Properties predicted by machine learning for possibly hypothetical materials

formula & symmetry & system & theory & remark & result \\
\hline
SrCu$_{3}$Au$_{2}$ & No. 191 & - & ML-PBEsol+SOC & - & resistivity at 300 K 9.8 μΩ cm \\
ThN(100) grown on AgAlTe$_{2}$(110) & - & - & ML-r2SCAN+rVV10 & this method failed a lab check & work of separation 1.33 J/m² \\
crystalline W$_{3}$Ir/amorphous HfO$_{2}$ & - & - & ML-DFT-r2SCAN & a learned potential made the glass & unrelaxed work of separation 3.07 J/m² \\
CoTcO$_{3}$ & No. 9 & - & ML-r2SCAN+U & - & predicted band gap 1.18 eV \\
amorphous SiO$_{2}$/HfO$_{2}$ gate stack with 75% Y–25% Gd oxide dipole layer & - & - & ML-DFT-r2SCAN & a learned potential made the glass; this method failed a lab check; the HfO2 is largely crystalline & threshold shift -0.410 V \\
La$_{2}$Si$_{2}$N$_{3}$ & No. 12 & - & ML-DFT-r2SCAN & - & resistivity at 300 K 55 μΩ cm \\
Na$_{2}$ZnRhI$_{7}$ & No. 156 & - & ML-DFT-HSE06 & - & predicted band gap 1.88 eV \\
W & Im-3m & dilute Ge solute & ML-DFT-r2SCAN & - & heat of solution from its element 1.20 eV \\
crystalline NbAlN2 on amorphous HfO2 with 7 O/nm² between them & - & - & ML-DFT-r2SCAN & a learned potential made the glass; this method failed a lab check & effective work function 4.60 eV \\
Sr$_{2}$Tl$_{2}$BrO$_{4}$F & No. 1 & - & ML-r2SCAN+rVV10 & - & bulk modulus 67 GPa \\
V$_{3}$NbAl$_{2}$ & No. 164 & (10$\bar{1}$2) surface plane & an ML model of the study of adsorption in HSE06 (starting from r2SCAN's structures) & - & adsorption energy of F by HSE06 -2.18 eV \\
Al5Fe3Co4Pd2 & I4/mmm & - & ML-DFT-r2SCAN & - & energy of formation -0.43 eV per atom \\
ScZr3N2 & P63/mmc & neutral N vacancy, N-rich & ML-DFT-r2SCAN & - & defect formation energy 4.12 eV \\
TiAuIn$_{2}$ & No. 123 & (110) surface plane & ML-DFT (LDA) & - & work function 4.45 eV \\
Sc$_{3}$VN$_{4}$ & No. 65 & - & ML-DFT-r2SCAN & - & bulk modulus 227 GPa \\
ZnAl$_{2}$(SeO$_{3}$)$_{4}$ & No. 7 & - & ML-DFT-r2SCAN & - & mean electron mass 3.2 electron masses \\
LaY$_{2}$Al$_{3}$ & No. 123 & - & ML-DFT-r2SCAN & - & plasma frequency 3.28 eV \\
Sc$_{5}$Zn$_{2}$Al & No. 140 & - & ML-DFT-r2SCAN & - & bulk modulus 71 GPa \\
Cs$_{3}$Mg$_{3}$Sb$_{2}$Te$_{3}$O$_{2}$F$_{9}$ & No. 143 & - & ML-r2SCAN+rVV10 & - & mean electron mass 0.63 electron masses \\
Sn$_{6}$SiO$_{8}$ & No. 216 & - & ML-DFT-r2SCAN & - & electronic permittivity by r2SCAN 5.10 \\
Sc$_{6}$Ge & No. 15 & - & ML-DFT-r2SCAN & - & energy of formation -0.26 eV per atom \\
a-Si$_{0.75}$Ge$_{0.25}$O$_{0.412}$N$_{1.059}$ & - & - & ML-r2SCAN with HSE06's shift & a learned potential made the glass; this method failed a lab check & predicted Tauc gap 4.16 eV \\
YW$_{3}$SN$_{3}$Cl$_{10}$ & No. 46 & - & ML-r2SCAN+rVV10 & - & energy of formation -1.24 eV per atom \\
Ba$_{2}$LaMoO$_{6}$ & No. 12 & - & ML-r2SCAN+U & - & shear modulus 39.4 GPa \\
amorphous SiO2/HfO2 with an oxide layer of 50% B and 50% In, at 3.6×10¹⁴ cations/cm² & - & - & ML-DFT-r2SCAN & a learned potential made the glass; this method failed a lab check; the HfO2 is largely crystalline & threshold shift -0.122 V \\
a-As$_{29}$S$_{57}$Te$_{14}$ & - & - & an ML model of a learned potential & - & density 3.40 g/cm³ \\
Sr$_{2}$NiPt$_{4}$Si$_{3}$ & No. 115 & - & ML-DFT-r2SCAN & - & plasma frequency 3.93 eV \\
SiIF3 & P2_1/c, monoclinic & - & ML-r2SCAN+rVV10 & - & hole mass 4.9 m_e \\
barium zinc oxide & No. 1 & (011) surface plane & ML-DFT-r2SCAN & - & ionization potential 3.72 eV \\
Zn0.25Cd0.75Se/Cd0.3125Mg0.6875Se on GaAs(001) & - & - & ML-HSE06+SOC & this method failed a lab check & hole barrier from the first layer into the second 0.54 eV \\
Ba$_{3}$ScPd$_{2}$W$_{3}$O$_{13}$ & No. 88 & - & ML-DFT-HSE06 & - & predicted band gap 0.36 eV \\
amorphous Si58B42 oxynitride with 33% N & - & - & ML-r2SCAN+rVV10 & a learned potential made the glass & Young's modulus 86 GPa \\